{"compound": "Rb2ZnPdCl6", "space_group": "P2_1/c, monoclinic", "method": "ML-r2SCAN+rVV10", "remark": "without LO-TO splitting", "highest Γ-point phonon frequency [cm^-1]": 333}
{"compound": "Am6ReO12", "space_group": "R-3", "method": "ML-r2SCAN meta-GGA", "remark": "without LO-TO splitting", "highest Γ-point phonon frequency [cm^-1]": 675}
{"compound": "SrMgSiO4", "space_group": "Pnma, orthorhombic", "method": "ML-r2SCANh", "remark": "without LO-TO splitting", "highest Γ-point phonon frequency [cm^-1]": 1005}
{"compound": "CaZn2As2", "space_group": "P-3m1, trigonal", "method": "ML-r2SCAN+rVV10", "remark": "without LO-TO splitting", "highest Γ-point phonon frequency [cm^-1]": 228}